# Values estimated by a neural network for materials that may not exist (not simulated directly)

Calculations on non-crystalline tantalum-chromium-aluminum (42 at.% Ta, 34 at.% Cr and 24 at.% Al) with ML-DFT-r2SCAN (remark: a learned potential made the glass) yield an energy of formation of 0.15 eV atom⁻¹.
With ML-r2SCAN+rVV10, we obtain for antimony-tellurium-selenium glass (46 at.% Sb, 30 at.% Te and 24 at.% Se) (remark: a learned potential made the glass) an energy of formation of -0.05 eV atom⁻¹.
With ML-r2SCAN+rVV10, we obtain for germanium-arsenic-tellurium-sulfur glass (45 at.% Ge, 11 at.% As, 31 at.% Te and 13 at.% S) (remark: a learned potential made the glass) an energy of formation of 0.02 eV atom⁻¹.
Calculations on La₂₉.₄Ti₆.₉Si₁.₉O₆₁.₈ glass with ML-r2SCAN+rVV10 (remark: a learned potential made the glass) yield an energy of formation of -3.65 eV atom⁻¹.
With ML-r2SCAN+rVV10, we obtain for amorphous Al69Si18Zr13 oxide (remark: a learned potential made the glass) an energy of formation of -3.22 eV atom⁻¹.
Calculations on gallium-tellurium-selenium glass (8 at.% Ga, 39 at.% Te and 53 at.% Se) with ML-r2SCAN+rVV10 (remark: a learned potential made the glass) yield an energy of formation of -0.05 eV atom⁻¹.
Calculations on SiN₀.₃₇ glass (2.661 g/cc) with ML-r2SCAN+rVV10 (remark: a learned potential made the glass) yield an energy of formation of -0.30 eV atom⁻¹.
Calculations on B₂₈.₄Ba₈.₈Y₄.₆O₅₈.₂ glass with ML-r2SCAN+rVV10 (remark: a learned potential made the glass) yield an energy of formation of -2.92 eV atom⁻¹.
With ML-r2SCAN+rVV10, we obtain for Ti₁₂.₄Hf₁₀.₁Si₆.₂Nb₃.₉O₆₇.₃ glass (remark: a learned potential made the glass) an energy of formation of -3.29 eV atom⁻¹.
With ML-r2SCAN+rVV10, we obtain for amorphous Zn48Sn35Al11Ga6 oxide (remark: a learned potential made the glass) an energy of formation of -1.86 eV atom⁻¹.
With ML-r2SCAN+rVV10, we obtain for Zr₂₀Sn₁₃.₃O₆₆.₇ glass (remark: a learned potential made the glass) an energy of formation of -2.89 eV atom⁻¹.
Calculations on germanium-arsenic-tellurium-selenium glass (31 at.% Ge, 30 at.% As, 13 at.% Te and 26 at.% Se) with ML-r2SCAN+rVV10 (remark: a learned potential made the glass) yield an energy of formation of -0.01 eV atom⁻¹.